Machine-learning estimates, not calculations

{"formula": "Pc Ag2ZnSiS4(010) on I4/mmm Bi2O2Te(101)", "xc": "ML-r2SCAN+rVV10", "work of separation [J/m²]": 0.56}
{"formula": "TaMoN(001)/Sr2ZnN2(001) stack", "xc": "ML-r2SCAN+rVV10", "remark": "this method failed a lab check: work of separation", "work of separation [J/m²]": 1.04}
{"formula": "CuAl2(211)/NbRu(111) stack", "xc": "ML-r2SCAN+rVV10", "work of separation [J/m²]": 4.33}
{"formula": "Cs(110)/ScAlO3(100) stack", "xc": "ML-r2SCAN+rVV10", "remark": "this method failed a lab check: work of separation", "work of separation [J/m²]": 0.73}